* Li(110) coating on CaF₂(111): ML-r²SCAN+rVV10 with HSE06 band edges electron barrier 1.76 eV
* Pt(111) coating on TiO2-terminated BaTiO₃(001): ML-r²SCAN+rVV10 with HSE06 band edges electron barrier 0.54 eV
* Ag(111) coating on layered boron nitride-type BN(0001): ML-r²SCAN+rVV10 with HSE06 band edges electron barrier 2.97 eV
* Cu(111) coating on tetragonal zirconia-type ZrO₂(001): ML-r²SCAN+rVV10 with HSE06 band edges electron barrier 1.17 eV
* Rh(001) coating on La₂SiO₅(1̄01): ML-r²SCAN+rVV10 with HSE06 band edges electron barrier 3.17 eV
* Cu(001) coating on rutile-type TiO₂(100): ML-r²SCAN+rVV10 with HSE06 band edges electron barrier 0.28 eV
* Rh(001) coating on CaZrO₃(001): ML-r²SCAN+rVV10 with HSE06 band edges electron barrier 2.27 eV
* CoAl(110) coating on BaF₂(111): ML-r²SCAN+rVV10 with HSE06 band edges electron barrier 3.04 eV
* Zn(0001) coating on Sc₂Si₂O₇(111): ML-r²SCAN+rVV10 with HSE06 band edges electron barrier 2.00 eV
* Nb(110) coating on Al₂SiO₅(101): ML-r²SCAN+rVV10 with HSE06 band edges electron barrier 2.41 eV
* TiN(001) coating on SrSnO₃(001): ML-r²SCAN+rVV10 with HSE06 band edges electron barrier -0.15 eV
* Cr(110) on SnO2(101) (rutile structure): ML-r²SCAN+rVV10 with HSE06 band edges electron barrier -0.37 eV
* Cu(111) coating on LiCl(110): ML-r²SCAN+rVV10 with HSE06 band edges electron barrier 3.91 eV
* Ga(010) on Pb-ended PbTiO3(100) (tetragonal perovskite structure): ML-r²SCAN+rVV10 with HSE06 band edges electron barrier 1.36 eV
* Cu3Au(111) on KMgF3(110) (cubic perovskite structure): ML-r²SCAN+rVV10 with HSE06 band edges electron barrier 3.67 eV
* Mo(110) coating on CaWO₄(001): ML-r²SCAN+rVV10 with HSE06 band edges electron barrier 1.26 eV
* Re(0001) on CaF2(110) (fluorite structure): ML-r²SCAN+rVV10 with HSE06 band edges electron barrier 4.12 eV
* Ag(111) on MgWO4(−111) (wolframite structure): ML-r²SCAN+rVV10 with HSE06 band edges electron barrier 0.63 eV
* Zn(0001) on BaO(110) (rock salt structure): ML-r²SCAN+rVV10 with HSE06 band edges electron barrier 0.63 eV
* Ag(111) on CaWO4(112) (scheelite structure): ML-r²SCAN+rVV10 with HSE06 band edges electron barrier 1.36 eV
* NiAl(110) coating on BaO-terminated BaZrO₃(001): ML-r²SCAN+rVV10 with HSE06 band edges electron barrier 1.23 eV
* Bi(0001) on In2O3(01−12) (corundum structure): ML-r²SCAN+rVV10 with HSE06 band edges electron barrier 0.05 eV
* Pd(111) coating on anatase-type TiO₂(101): ML-r²SCAN+rVV10 with HSE06 band edges electron barrier 0.46 eV
* TiN(001) coating on WO₃(001): ML-r²SCAN+rVV10 with HSE06 band edges electron barrier 0.10 eV
* K(110) coating on quartz-type SiO₂(0001): ML-r²SCAN+rVV10 with HSE06 band edges electron barrier 0.63 eV
* Zr(0001) coating on CaTiO₃(001): ML-r²SCAN+rVV10 with HSE06 band edges electron barrier -0.01 eV
* Bi(0001) coating on LaScO₃(010): ML-r²SCAN+rVV10 with HSE06 band edges electron barrier 2.87 eV
* Cu(001) coating on SrMoO₄(001): ML-r²SCAN+rVV10 with HSE06 band edges electron barrier 0.80 eV
* K(110) coating on tetragonal zirconia-type HfO₂(001): ML-r²SCAN+rVV10 with HSE06 band edges electron barrier 0.85 eV
* Pt(111) coating on SnO₂(101): ML-r²SCAN+rVV10 with HSE06 band edges electron barrier 0.47 eV
* Cu(111) on LaOBr(001) (matlockite structure): ML-r²SCAN+rVV10 with HSE06 band edges electron barrier 1.54 eV
* Ni(001) coating on LaOBr(001): ML-r²SCAN+rVV10 with HSE06 band edges electron barrier 1.42 eV